Compound, Symmetry, Case, Method, LTC along the c-axis [W m⁻¹ K⁻¹]
Ba4BiOP, P21/m, at 300 kelvin, ML-r²SCAN+rVV10, 0.72